* Ba$_{2}$MoO$_{5}$ (C2/c, monoclinic): ML-DFT (r2SCAN) low-frequency dielectric constant 24.2
* BaCu(GeO$_{3}$)Br$_{2}$ (Pbcm, orthorhombic): ML-r2SCAN and HSE06 low-frequency dielectric constant 9.4
* Li$_{2}$CdSiO$_{4}$ (Pmn2$_{1}$, orthorhombic): ML-DFT (r2SCAN) low-frequency dielectric constant 7.1
* K$_{2}$Mo$_{2}$O$_{7}$ (Cmce, orthorhombic): ML-DFT (r2SCAN) low-frequency dielectric constant 7.7